Estimates, from a fitted model

Columns: ML-estimated Debye characteristic temperature [kelvin]; ML-estimated melting point [K]; ML-estimated atomic volume [Å³]
Eu8Ga21.8Si24.2 | 330, 1100, 20.7
LaFe2P1.45Ge0.55 | 400, 1700, 16.29
HoAs2 | 280, 1600, 21.2
Sm0.53Mo0.47B2 | 710, 2500, 10.96
Ba2Co2NiSe2O2 | 230, 1500, 18.46
LaGa3Pt | 260, 1400, 19.64
Fe8Si7Ge | 640, 1600, 11.42
RbAl3FeF12 | 480, 1100, 12.68
Gd4.44CoMg0.56 | 190, 1100, 27.8
TiSiTe3 | 200, 1100, 27.7
Cd2As | 180, 870, 23.9
Ba0.92Ni4Sn4.88Sb7.12 | 270, 1100, 23.3
Gd5C3 | 240, 1800, 21.6
BiScZn | 240, 1300, 22.4
DyAl3 | 400, 1600, 19.27
Zn0.15Ba0.85Ni2P2 | 320, 1400, 17.93